Properties predicted by machine learning for known or invented materials

With ML-r2SCAN meta-GGA, we obtain for Mg3Ga2P4 (Pbam) a G-modulus of 35.5 GPa.